Q: What does ML-r2SCAN give for Zn2InAgBH6F4 (P-1)?
A: The volume is 13 Å³/atom.

Task: estimate the ML-r2SCAN+rVV10 result for C₂₄H₂₂I₆S₆ (P2₁).
Answer: hydrostatic bulk modulus 11 GPa

Task: estimate the ML-r2SCAN+U result for GaFe₂Bi₆As₃O₁₈ (R3).
Answer: Debye temperature of the mean phonon frequency 574 K

Q: What does ML-r2SCAN+rVV10 give for Ba₂MgPd₂ (R3̄m)?
A: The universal anisotropy index is 2.7.

Q: What does ML-r2SCAN give for Mg4Ga7Pt6Au3 (P3m1)?
A: The bulk over shear modulus is 4.0.

Task: estimate the ML-r2SCAN result for AlRh₃ (R3̄c).
Answer: elastic constant (C13) 163 GPa

Q: What does ML-r2SCAN give for PdAu₂Al₄ (P2/m)?
A: The reflectance (650 nm) is 58 %.

Task: estimate the ML-r2SCAN result for Rb₆TlF₁₂ (R3̄).
Answer: estimated band gap with spin-orbit coupling 1.1 eV

Q: What does ML-HSE06 give for the (310) Sr₂Ag(AsO₄)₂ surface (C2/m) (from the bulk band edges)?
A: The electron affinity is 5.2 eV.

Q: What does ML-r2SCAN shifted to the HSE06 gap give for TiTa(PO₄)₃ (R3c)?
A: The refractive index at 589 nm (along c) is 1.8.

Q: What does ML-r2SCAN with HSE06 band edges give for Sn on In's site in Ba3In6AsP7 (P312) (in the growth that favours it most) (remark: further charges may be stable)?
A: The formation energy with Fermi level at valence band top (charge +1) is -0.5 eV.

Q: What does ML-r2SCAN+rVV10 give for FeNbMo₂S₈ (P6̄)?
A: The resistivity times mean free path is 144 ×10⁻¹⁶ Ω m².

Q: What does ML-HSE06 give for CuTiO3 (R-3)?
A: The estimated band gap with spin-orbit coupling is 3.5 eV.

Task: estimate the ML-r2SCAN+U result for AlAsWO₆ (P3̄1c).
Answer: gap slope with pressure -35 meV/GPa

Q: What does ML-r2SCAN give for Tl₃FeS₃ (P2₁/c)?
A: The minimum lattice thermal conductivity is 0.27 W/(m K).

Task: estimate the ML-r2SCAN result for YIn₅Rh₆ (Cmmm).
Answer: interband ε2 (2 eV) 17

Q: What does ML-r2SCAN give for YPdIn₂ (Pnma)?
A: The permittivity at 633 nm (ε2) is 24.

Q: What does ML-r2SCAN give for Mg₅InGa₁₅Ni₁₂ (I4/mmm)?
A: The resistivity times mean free path is 15 ×10⁻¹⁶ Ω m².

Task: estimate the ML-HSE06 result for S on F's site in LiTaF6 (R-3) (remark: further charges may be stable).
Answer: transition level below conduction band (+1/0) 4.6 eV

Task: estimate the ML-r2SCAN result for ZrIrGa (P-62m).
Answer: elastic constant (C44) 89 GPa

Q: What does ML-r2SCAN+rVV10 give for ordered Cs₀.₅K₀.₂₅Rb₀.₂₅ScO₂ (Cmcm)?
A: The estimated least direct gap slope with log volume is -0.9 eV.

Q: What does ML-r2SCAN give for TiPtZn (I4/mcm)?
A: The reflectance (650 nm) is 57 %.

Q: What does ML-r2SCAN+rVV10 give for Sc₄Mn₃Ir (Cm)?
A: The magnetisation is 0.01 T.

Task: estimate the ML-r2SCAN result for LiLaNiSn (F-43m).
Answer: vibrational free energy (50 K) 28 meV/atom